formula; symmetry; system; theory; remark; result
C44H28LiN4; P-1, triclinic; H vacancy (VH); ML-DD-RSH-CAM; further charges may be stable; acceptor ionization energy (0/-) 2.62 eV
La3Ge4Ir4Pt9; R-3m, rhombohedral; -; ML-DFT (r2SCAN); -; estimated band gap 0.00 eV
amorphous Ge46Al27La19Ti8 oxide; -; -; ML-DFT (r2SCAN); a learned potential made the glass; E_form -2.76 eV per atom
Sr2Co6Hg8Se15S; Imm2, orthorhombic; (130) facet; ML-r2SCAN+rVV10; -; specific surface energy 0.52 J/m^2
CH5B9Br5K; P4/nmm, tetragonal; (001) facet, from the bulk band edges; ML-hybrid DFT (HSE06); -; IP 6.83 eV
HoAs(100) on top of LaYO3(100); -; -; ML-r2SCAN+rVV10 with HSE06 band edges; "this method failed a lab check; 4f levels left out"; electron injection barrier 2.89 eV
Sr3V2S8; R-3m, rhombohedral; -; ML-DFT (r2SCAN); -; CBM effective mass 2.16 mₑ
amorphous Au46Zr37Ge17 oxide; -; -; ML-r2SCAN+rVV10; a learned potential made the glass; E_form -2.24 eV per atom
Sb(TeH)Te; Pnma, orthorhombic; -; ML-r2SCAN+rVV10; -; estimated band gap 0.92 eV
NiAl(110) on La-ended La2SiO5(010) (X1 oxyorthosilicate structure); -; -; ML-r2SCAN+rVV10 with HSE06 band edges; -; electron injection barrier 2.22 eV
OsTeCl3; C2/c, monoclinic; -; ML-hybrid DFT (HSE06); -; estimated band gap 1.78 eV
4H-SiC(000-1)–NbPd3 interface; -; -; ML-DFT (r2SCAN); -; interfacial energy σ 1.27 J/m^2
Mo2NiPd; P4/mmm, tetragonal; -; ML-DFT (r2SCAN); -; E_form 0.05 eV per atom
ZrN(100) on top of SnF3(110); -; -; ML-r2SCAN+rVV10; this method failed a lab check; work of interfacial separation 1.79 J/m^2
CuPS; Pnma; Cu vacancy, in the growth that favours it most; ML-r2SCAN with HSE06 band edges; further charges may be stable; defect formation energy at mid-gap 0.38 eV
Cs2H2Te; C2/c, monoclinic; -; ML-r2SCAN+rVV10; -; mh* 3.9 mₑ
Mg4Al2GaGe; P4/mmm, tetragonal; -; ML-DFT (r2SCAN); -; elastic shear modulus 26.2 GPa
amorphous Nb91Zr9 oxide; -; -; ML-r2SCAN with HSE06's shift; "a learned potential made the glass; this method failed a lab check"; estimated Tauc gap energy ET 4.16 eV
Sr2Al7Ga; P-4m2, tetragonal; -; ML-DFT (r2SCAN); -; Drude plasma frequency 4.25 eV
Y4SbTe3; I4/mmm, tetragonal; (110) facet; ML-DFT (r2SCAN); -; specific surface energy 0.52 J/m^2
stack with a mixed oxide of barium (75%) and lithium (25%) between amorphous SiO2 and amorphous HfO2; -; -; ML-DFT (r2SCAN); "a learned potential made the glass; this method failed a lab check; the HfO2 is largely crystalline"; ΔVth -1.304 V
Tl(0001) on Sn-ended CaSnO3(010) (orthorhombic perovskite structure); -; -; ML-r2SCAN+rVV10 with HSE06 band edges; -; electron injection barrier 1.14 eV
BaSi2Te5; Fd-3m; -; ML-hybrid DFT (HSE06); -; estimated band gap 1.57 eV
CuBSe2(101)/Ag2BaSnSe4(001) interface; -; -; ML-r2SCAN+rVV10 with HSE06 band edges; -; Ev(film) - Ev(substrate) -0.39 eV